ML estimates (not simulated directly).

With ML-HSE06, we obtain for BaFe(CO3)2 [#2] a reflectance in the transparent region below the gap of 0.068.
Calculations on Al2SiF6 [Fmmm] with ML-HSE06 yield a reflectance in the transparent region below the gap of 0.046.
With ML-HSE06, we obtain for Ca2SnO2Se2 [#12] a reflectance in the transparent region below the gap of 0.15.
Calculations on RbZrBiSe4 [#13] with ML-r2SCAN and r2SCAN+rVV10 yield a reflectance in the transparent region below the gap of 0.22.
With ML-HSE06, we obtain for BaCaSiS4 [#11] a reflectance in the transparent region below the gap of 0.13.
Calculations on AcY15O24 [C2] with ML-r2SCAN yield a reflectance in the transparent region below the gap of 0.10.
With ML-HSE06, we obtain for K2AgBiCl6 [#225] a reflectance in the transparent region below the gap of 0.09.
With ML-r2SCAN and r2SCAN+rVV10, we obtain for Rb12SeI4Cl4O [C2] a reflectance in the transparent region below the gap of 0.060.
Calculations on Rb2BeTlCl5 [P2/c] with ML-HSE06 yield a reflectance in the transparent region below the gap of 0.063.
Calculations on Mg2InSbO6 [R3] with ML-HSE06 yield a reflectance in the transparent region below the gap of 0.09.
Calculations on BaV(PO4)2 [#12] with ML-HSE06 yield a reflectance in the transparent region below the gap of 0.08.
Calculations on sodium selenoantimonate [#2] with ML-HSE06 yield a reflectance in the transparent region below the gap of 0.15.